Estimates, from a fitted model

Columns: ML-estimated bulk modulus [GPa]; ML-estimated maximum zone-centre phonon frequency [cm⁻¹]
Ge0.93C0.07O2 = 65, 1151
As2PtO6 = 171, 749
Ho2Pd2O7 = 205, 664
Cu12As5 = 110, 236
Na2RhO3 = 92, 564
TmPdSb = 100, 174
K4CdF6 = 33.5, 347
monoclinic KPtO2 (No. 12) = 79, 607
Cs2SeBr6 (Fm-3m) = 14.0, 220
hexagonal Be3Al1.8Cr0.2Si6O18 (No. 192) = 173, 1222
LaHgFe2V7 = 130, 343
CaCSi3 = 98, 731
NaOs2As2 = 85, 309
BaCa2Bi2 = 28.7, 172
Y2Mn3GeO11 = 180, 754
NaPrTi2O6 = 157, 845
Nb0.31Mo0.69B2 = 283, 861
Hg0.18Mg2.82Sb1.4925Bi0.4975Se0.01 = 42.5, 250
RbAlSiO4 = 54, 1060
AlFeS3 (Pnma) = 53, 470
Sc1.5Al0.5O3 = 193, 753
KH3O2 = 21.4, 3489
In4Cu3Se8S = 48.0, 295
B5.5Ga0.5O = 215, 1136